These notes report only estimates from a machine-learned model of what the named methods would give, not calculations or measurements. Some random noise has been added.

Evaluating the dopant segregation energy (best interface site relative to the semiconductor interior, negative if the interface is preferred) for a single As atom replacing Ge sitting between the Ta film and the Ge(001) surface (remark: an idealized interface) with ML-r2SCAN gives -1.7 eV.
The ML-r2SCAN+rVV10 functional places the relaxed work of separation (impurity left on the energetically preferred surface) for the Mg(0001)/YOF(0001) (rhombohedral oxyfluoride structure) junction incorporating 5.8e14 Mg atoms per square centimetre (remark: this method failed a lab check: a work of adhesion's change between two substrates) at 0.68 J/m2.
Checked the ML-r2SCAN+rVV10 separation energy per unit area (after relaxation, impurity kept on the side that minimizes the energy) for Pb(111) on MgO(110) (rock salt structure) with O at a coverage of 3/4 ML trapped beneath the film (remark: this method failed a lab check: a work of adhesion's change between two substrates) and got 1.2 J/m².
For Ag(001) in contact with HfSi(111) (FeB structure) across an interface containing S at 2.1 atoms per nm² (remark: not checked against measurements), we find the ML-r2SCAN work of separation to be 1.42 J/m2.
The ML-HSE06 number for the pairwise binding energy of the B interstitial immediately neighbouring one Bi atom in place of a host O atom in rock-salt MgO (remark: all defects neutral) is about 5.0 eV.
In ML-HSE06, the pair binding energy (neutral charge states, negative if unbound) associated with a substitutional Ru atom immediately neighbouring an extra vanadium atom between lattice sites in germanium is 2.0 eV.
With exchange and correlation described by ML-r2SCAN, the impurity-modified work of separation for Al(111) on tetragonal zirconia-type HfO2(001) with a sheet density of 9.4e14 B atoms per cm² between them (remark: not checked against measurements) is 1.06 J/m².
With the ML-HSE06 functional, the defect-pair binding energy for a vacancy on the O sublattice as a nearest neighbour of the S-on-O substitution in θ-Al2O3 (remark: all defects neutral) works out to -0.1 eV.
ML-r2SCAN | a substitutional Te atom placed at the Mo2C-on-SiGe(001) interface (remark: an idealized interface) | energy of segregation (dopant at the optimal interface site minus dopant in the semiconductor) | -2.0 eV
Turning to interstitial S at an interface site in the Zr2Cu (relaxed from COD 1524981)/Si(111) stack (remark: an idealized interface), the ML-r2SCAN dopant segregation energy amounts to about -3.2 eV.
Next is the Pt(111)/IrO2(110) (rutile structure) boundary decorated with 8.8 H atoms per square nanometre (remark: not checked against measurements), where ML-r2SCAN puts the relaxed work of adhesion at 0.48 J/m2.
The ML-HSE06 number for the total complex binding energy (summed formation energies of the neutral constituents minus that of the neutral cluster) of a vacancy whose nearest neighbours include two N and two As in Ge is 7.17 eV.
The attachment energy (one extra neutral interstitial joining a neutral cluster, positive if bound) that ML-HSE06 assigns to a complex of one vacancy and two Sb on adjoining lattice sites in Si (Fd-3m) with an interstitial Sc atom attached is 2.8 eV.
